Estimates for ideal, clean interfaces

When a tetragonal BaTiO3 (110)/monoclinic BiVO4 (11-1) junction is calculated with ML-estimated r2SCAN+rVV10, the work of separation W_sep is 0.79 J/m^2.